Panel (b): FeCoNiGe, room-temperature ML-estimated hardness 300 HV. Panel (b): La2MgO3F2, room-temperature ML-estimated refractive index 1.85.